Estimates, from a fitted model

# ML-estimated melting point [K]; ML-estimated tensile modulus [gigapascals]; ML-estimated volume per atom [Å³ per atom]
LiOCs 913 30.8 20.0
KPd2 1260 77 20.0
Y2Ti3S9 1424 80 20.2
K2PrCl5 918 27.8 28.1
Rb3As2 878 20.0 37.6
RbBaAg2Sn2 1007 38.3 32.3
Cs2Eu2ZrSe2S4 1430 46.1 29.6
CdIn2GeP4 1155 91 23.7
CuHg2 (P6/mmm) 598 51 18.79
Mn11Nd 1504 160 14.16
PtPb2 908 63 23.8
CBr3 274 12.4 28.8
Sc2Pb (Fm-3m) 1909 98 23.6
YbPdGe3 (I4mm) 1169 83 19.15
Li3Zn2Ge2N5 1435 196 10.61
Ce3CI5 1262 31.9 35.9
Mn2AlCr 1578 199 13.02
NbPt 2404 330 15.90
BiS 959 45.4 26.7
CuNiO2 1690 164 9.90
BiH2Br 368 16.7 20.7
LiLuH4 1090 109 9.03
LaLuSe3 1821 76 26.4
NaLi2Sb 1099 53 20.7
ClO 157 10.8 21.2
Zn3PSe4 1243 59 23.1
BaCu2HgS4 1116 60 22.4
Mg3MoO6 1906 191 10.62
PrCoTe3 1354 71 25.9
RbLiCdS2 1230 47.4 24.1
Fe3Os2 2102 400 12.56
SbBr5 317 11.8 36.6